Machine-learning estimates, not calculations

We ran estimated HSE06 on the Al-on-Si substitution adjacent to the Re-on-Si substitution in beta-Si3N4 (remark: shallow levels aren't counted) and found that its transition level above valence band (-1/-2) is 4.67 eV.